A machine-learned model estimated all of the following values to approximate the stated functional; they are not calculations or measurements. Some random noise has been added.

Next is the defect in diamond cubic Si (Fd-3m) made by adding the Pt_i defect to a cluster of two C substituted next to a vacancy, where estimated HSE06 hybrid DFT puts the capture energy (drop in energy on adding one neutral interstitial to the neutral cluster) at about 4.1 eV.
Within the estimated HSE06 hybrid DFT approximation, the binding energy (positive means attraction) for neutral pair from neutral constituents for a defect pair of a Mo substitutional and a W substitutional in germanium takes the value about 1.74 eV.
If estimated HSE06 hybrid DFT is used for the Sr–Zr complex (Sr_Ge–Zr_Si) in zinc-blende SiGe (an ordered alloy), the resulting binding energy for neutral pair from neutral constituents (energy released on pairing) is about 2.3 eV.
Going by estimated HSE06 hybrid DFT, the trapping energy (energy released when the neutral cluster binds one more neutral interstitial) for the defect in diamond-cubic Ge made by adding the N_i defect to the vacancy-centred BeV cluster should be about 3.9 eV.
In this work, the pairing energy (neutral defects, positive means attraction) for the niobium-hydrogen pair (Nb(Ge)–H(i)) in zinc-blende SiGe (modeled as an ordered alloy) at the estimated HSE06 hybrid DFT level is about 1.6 eV.
The estimated HSE06 hybrid DFT prediction for the binding energy Eb (neutral pair from neutral constituents, positive = bound) of the oxygen interstitial paired with a magnesium atom occupying a silicon lattice site in zinc-blende Si0.5Ge0.5 (alloy in an ordered configuration) is 0.7 eV.
For C at a substitutional site adjacent to Si at a substitutional site in germanium, estimated HSE06 hybrid DFT gives the pairing energy for neutral defects (energy cost of separating the pair) as -0.2 eV.
The entry for a cluster of one As and three Bi substituted next to a vacancy in α-Ge records the estimated HSE06 hybrid DFT cluster binding energy (isolated neutral vacancy and dopants minus the neutral cluster) as about 6.20 eV.
If you need the binding energy (positive if they attract) (between neutral defects) for a P_Ge-Cr_i pair in zinc-blende SiGe (ordered alloy), estimated HSE06 hybrid DFT gives 0.7 eV.
Next is a copper–indium defect pair (Cuᵢ–In_Si) in silicon-I, where estimated HSE06 hybrid DFT puts the pairing energy for neutral pair from neutral constituents (positive means attraction) at 1.5 eV.
When a vacant site bordered by two Be and two As in substitutional positions in Si is treated with estimated HSE06 hybrid DFT, the total binding energy (energy released on assembling the neutral cluster from isolated neutral defects) is about 6.7 eV.
Within estimated HSE06 hybrid DFT, the binding energy of the added interstitial for one Zn atom in an interstitial position bound to the Zn4V cluster in silicon-I (remark: all defects neutral) comes to 3.3 eV.
Our estimated HSE06 hybrid DFT estimate of the E_bind (isolated defects minus complex) for neutral pair from neutral constituents for the niobium–molybdenum complex (Nb_i–Mo_i) in α-Ge is about 1.6 eV.
Estimated HSE06 hybrid DFT puts the incremental interstitial binding energy for the O_i defect added to a vacancy decorated with three P on adjacent substitutional sites in germanium (Ge) (remark: all defects neutral) at 1.3 eV.
For a Mn–Sc defect pair (Mn_Si–Sc_Ge) in zincblende SiGe (F4̄3m, alloy in an ordered configuration), the binding energy (positive if they attract) (between neutral defects) at the estimated HSE06 hybrid DFT level of theory is 1.8 eV.
